A fitted model's guesses for real and hypothetical materials (not first-principles results).

Hg5Zn7S12 (space group I-4)
functional: ML-r2SCANh
static relative permittivity: 12.3

Na3Ti3TaSi2O14 (space group P321)
functional: ML-DFT (r2SCAN)
predicted band gap E_g: 3.71 eV

C5H12N2O (space group No. 33), Si_N center, defect formation energy minimized over growth conditions
functional: ML-r2SCAN with HSE06 band edges
remark: further charges may be stable
formation energy ΔE_f with the Fermi level at the center of the bandgap: 4.59 eV

Ti7MnAl24 (space group Pm-3m), (100) surface
functional: ML-DFT (r2SCAN)
workfunction: 4.26 eV

Ge1 N1 O1 Rb1 (space group No. 29), calculated at 300 K
functional: ML-DFT (r2SCAN)
isotopically pure lattice thermal conductivity: 3.4 W m-1 K-1

CeO2 (space group C2/c), (11-1) surface, from the bulk band edges
functional: ML-hybrid DFT (HSE06)
IP: 7.18 eV

NiSb on Si(110), with segregated O
functional: ML-r2SCAN with HSE06 band edges
remark: this method failed a lab check
φ_Bn: 0.56 eV

Cr1 Ni1 P4 Ta3 (space group No. 4)
functional: ML-DFT (r2SCAN)
formation energy from the elements: -0.76 eV/atom

Cu2 Mg1 Zn1 (space group No. 123)
functional: ML-DFT (r2SCAN)
plasma frequency: 8.78 eV

Rh2InNi2 (space group P-3m1), (0001) surface
functional: an ML model of the study of adsorption in HSE06+D4 (starting from r2SCAN's structures)
S adsorption energy (HSE06+D4): -1.67 eV

MgSTe (Te fraction 0.5)/AlAsSb (Sb fraction 0.875) interface, (001) orientation, at the in-plane lattice constant of GaSb
functional: ML-HSE06 + SOC
remark: this method failed a lab check
band offset CBM(AlAs0.125Sb0.875) − CBM(MgS0.5Te0.5): 0.04 eV

double-layer V2NiSe4
functional: ML-r2SCAN+rVV10
remark: this method failed a lab check
work of separation: 0.375 J/m²

Ba2 Pt2 Sn1 (space group No. 15)
functional: ML-DFT (r2SCAN)
bulk resistivity at room temperature: 87 μΩ-cm

PbHfO3/BiSc0.25In0.75O3 on BiSc0.25In0.75O3(001)
functional: an ML model of a dielectric-dependent hybrid + SOC
remark: this method failed a lab check
band offset CBM(BiSc0.25In0.75O3) − CBM(PbHfO3): 0.03 eV

F3 O1 V1 (space group No. 76)
functional: ML-DFT (r2SCAN)
hole mass: 13.5 m0

Ba1 Fe1 O3 (space group No. 63), (001) surface plane, from the bulk band edges
functional: ML-hybrid DFT (HSE06)
IP: 5.78 eV

bilayer BeI2
functional: ML-r2SCAN+rVV10
remark: this method failed a lab check
work of separation: 0.175 J/m²

Ca7 O48 Te8 Ti8 Zn1 (space group No. 149)
functional: ML-DFT (PBEsol)
predicted band gap E_g: 2.45 eV

fcc Pt, isolated Ti solute atom
functional: ML-DFT (r2SCAN)
dissolution energy from the elemental solute: -4.15 eV

Ar(111) [Fm-3m]/TeO2(110) [P41212] heterojunction
functional: ML-r2SCAN+rVV10 with HSE06 band edges
band offset VBM(Ar) − VBM(TeO2): -4.71 eV

As2 Hg1 S4 (space group No. 1), temperature: 300
functional: ML-r2SCAN+rVV10
κ_L (avg., isotopically pure, 300 K, r2SCAN-BTE): 0.66 W m-1 K-1

B1 Ca1 O4 Sc1 (space group No. 62), (101) surface plane
functional: ML-r2SCAN+rVV10
surface formation energy: 1.29 J/m²

La5 Y1 (space group No. 189)
functional: ML-DFT (r2SCAN)
elastic shear modulus: 16.2 GPa

Ac1 Ni2 Sb2 (space group No. 62), (010) surface plane
functional: ML-DFT (r2SCAN)
surface formation energy: 0.93 J/m²

Li1 Ni2 O4 (space group No. 63)
functional: ML-r2SCANh
electronic dielectric constant: 8.7

Hf5 Mn2 Nd5 Ni3 (space group No. 8)
functional: ML-DFT (r2SCAN)
elastic shear modulus: 28.3 GPa

Al1 H2 I3 S1 (space group No. 4)
functional: ML-hybrid DFT (HSE06)
predicted band gap E_g: 4.46 eV

BiRuTe (space group P21/c)
functional: ML-hybrid DFT (HSE06)
predicted band gap E_g: 0.92 eV

F34 Ge1 Ni3 Sb4 Zn4 (space group No. 148)
functional: ML-r2SCAN+rVV10
formation energy from the elements: -2.47 eV/atom

Al2 Ba4 S5 Te2 (space group No. 127), Al_Ba center
functional: ML-hybrid DFT (HSE06)
remark: further charges may be stable
trap level E_t − E_v (0/1-): 1.91 eV

KAsP2O7 (space group P21/c)
functional: ML-r2SCAN+U
electron effective mass m*: 3.3 m0

Te4 W3 (space group No. 176), one tungsten and one tellurium atom with their lattice sites swapped, charge: 0
functional: ML-r2SCAN+rVV10
total energy change on exchanging the positions of two nearby atoms: 5.84 eV